Surrogate-model predictions

estimated r2SCAN+rVV10 predicts that the nickel monoaluminide (110)/Co-terminated cobalt monosilicide (111) interface (remark: this method has passed no lab check, and failed one on pairs that react) has an interfacial work of separation of 3 J/m^2.